Values estimated by a neural network for materials that may not exist (not simulated directly)

## Sr2NiPdAl4 (Amm2)
ML-DFT (r2SCAN) results
net magnetization: 0.00 μB/atom

## Ga4FeNiPd16 (No. 42)
ML-DFT (r2SCAN) results
cohesive energy per atom with spin-orbit coupling (SOC): 4.3 eV atom⁻¹